# Output of a DFT surrogate for materials that may not exist (not calculations)

crystal & method & remark & conduction band step from the first layer to the second layer [eV] \\
\hline
KNbO3/SrZr0.75Hf0.25O3 on BiGa0.75In0.25O3(001) & an ML model of a dielectric-dependent hybrid+SOC & this method failed a lab check & 2.70 \\
β-Al$_{1.25}$In$_{0.5}$Ga$_{0.25}$O$_3$/β-Ga$_{1.75}$In$_{0.25}$O$_3$ heterojunction, coherently strained to (−201)-oriented β-Al$_{0.25}$In$_{0.25}$Ga$_{1.5}$O$_3$ & an ML model of a dielectric-dependent hybrid+SOC & this method failed a lab check & -0.68 \\
LaIn$_{0.25}$Ga$_{0.75}$O$_3$/KNbO$_3$ heterojunction, coherently strained to (001)-oriented Ba$_{0.5}$Ca$_{0.5}$SnO$_3$ & an ML model of a dielectric-dependent hybrid+SOC & this method failed a lab check & -2.28 \\
Ba0.5Pb0.5Sn0.5Ti0.5O3/AgTa0.25Nb0.75O3 on SrTiO3(001) & an ML model of a dielectric-dependent hybrid+SOC & this method failed a lab check & -1.31 \\
CaSnO$_3$/SrSnO$_3$ heterojunction, coherently strained to (001)-oriented SrTiO$_3$ & an ML model of a dielectric-dependent hybrid+SOC & this method failed a lab check & -0.43 \\
β-Al$_{0.75}$In$_{0.5}$Ga$_{0.75}$O$_3$/β-Al$_{1.25}$In$_{0.5}$Ga$_{0.25}$O$_3$ heterojunction, coherently strained to (010)-oriented β-Ga$_2$O$_3$ & an ML model of a dielectric-dependent hybrid+SOC & this method failed a lab check & 0.46 \\
PbHf0.75Sn0.25O3/Sr0.5Pb0.5HfO3 on PbHfO3(001) & an ML model of a dielectric-dependent hybrid+SOC & this method failed a lab check & 0.90 \\
CaSn$_{0.25}$Hf$_{0.75}$O$_3$/KNbO$_3$ heterojunction, coherently strained to (001)-oriented LaScO$_3$ & an ML model of a dielectric-dependent hybrid+SOC & this method failed a lab check & -3.13 \\